Estimated by a model fitted to DFT

Task: estimate the ML-predicted DFT-HSE06 result for a pair made of substitutional rhenium on the hafnium site and substitutional manganese on the hafnium site in monoclinic HfO2 (P2_1/c) (remark: shallow levels aren't counted).
Answer: trap level Et − Ev (4+/3+) 0.35 eV

Task: estimate the ML-DFT-HSE06 result for a pair made of a silicon-site vacancy and substitutional chlorine on the silicon site in 4H-SiC (P6_3mc) (remark: shallow levels aren't counted).
Answer: trap level Et − Ev (0/-) 1.95 eV

Task: estimate the ML-estimated DFT-HSE06 result for a pair made of substitutional lanthanum on the aluminum site and substitutional cadmium on the aluminum site in alpha-Al2O3 (remark: shallow levels aren't counted).
Answer: trap level Et − Ev (+/0) 0.75 eV